Task: estimate the ML-r2SCAN result for GaNiAg<sub>6</sub>Ca<sub>2</sub> (C2/m).
Answer: Drude plasma energy ħΩ_p 4.11 eV

Task: estimate the ML-r2SCAN result for In<sub>2</sub>Ag<sub>4</sub>Sr (I4/mmm).
Answer: ΔE<sub>f</sub> -0.23 eV per atom

Task: estimate the ML-r2SCAN result for the Lu<sub>3</sub>Ni/amorphous ZrO<sub>2</sub> interface, with 2 interfacial O atoms per nm² (remark: a learned potential made the glass).
Answer: unrelaxed W<sub>ad</sub> 4.84 J/m2

Task: estimate the ML-r2SCAN result for a neutral oxygen monovacancy (V<sub>O</sub>) in pyrochlore Nb<sub>2</sub>Ca<sub>2</sub>O<sub>7</sub> (μ_O at the O-rich limit).
Answer: ΔE<sub>f</sub> 5.11 eV

Task: estimate the ML-r2SCAN and r2SCAN+rVV10 result for HgCs<sub>2</sub>SiTe<sub>4</sub> (I-42m).
Answer: ε(0) 9.5

Task: estimate the ML-r2SCAN result for a (001)-oriented InHg<sub>2</sub>Sn<sub>2</sub>Pd<sub>9</sub>Sb<sub>2</sub> surface (Amm2).
Answer: surface energy γ 0.63 J/m2

Task: estimate the ML-r2SCAN+rVV10 result for Cr<sub>2</sub>SiTe<sub>2</sub>N<sub>2</sub>O<sub>6</sub> (P-1) (absolute temperature 300 K).
Answer: phonon thermal conductivity of the isotopically pure crystal 9.1 W/mK

Task: estimate the ML-r2SCAN+U result for SnFeLaBaO<sub>6</sub> (Pc).
Answer: effective hole mass 1.95 m₀